ScMg₂Zn₃ (space group P-3m1, trigonal), (11-20) surface; ML-r2SCAN meta-GGA; r²SCAN adsorption energy of S: -2.78 eV
LaPt₂Sn (space group P6₃/mmc, hexagonal), neutral Pt-site vacancy (V_Pt), Pt-rich; ML-r2SCAN meta-GGA; energy of formation: 1.19 eV
KCdSiAgO₄ (space group I-4, tetragonal), Li replacing Cd (Li_Cd); ML-HSE06 hybrid DFT (remark: further charges may be stable); charge-state transition level (-1/0) referenced to the VBM: 0.56 eV
tetragonal CuGaTe₂ (110)/zinc-blende ZnTe (110) junction; ML-r2SCAN+rVV10 (remark: this method failed a lab check); interfacial work of separation: 0.96 J/m²